crystal; theory; remark; Young's modulus [GPa]
amorphous La77H15N8 at 2.417 g/cm³; ML-r²SCAN+rVV10; a learned potential made the glass; 46.2